Estimated by a model fitted to DFT

Task: estimate the ML-estimated HSE result for a nearest-neighbor Cr_i–F_O pair in m-HfO2.
Answer: binding energy Eb (F_O^+ + Cr_i^0 → (F_O-Cr_i)^+, positive if bound) 0.16 eV

Task: estimate the surrogate HSE result for Lu migration by the vacancy mechanism in SiC (space group F-43m) (3C, on Si's site, paired with a vacancy of Si, charge -1).
Answer: migration barrier 5.03 eV